{"formula": "monoclinic Sr₂Hf₃SnPt₃S₁₆", "sg": "C2", "xc": "ML-r2SCAN+rVV10 shifted to the HSE06 gap", "photon energy hν at the 1 per micron onset of direct absorption [eV]": 2.36}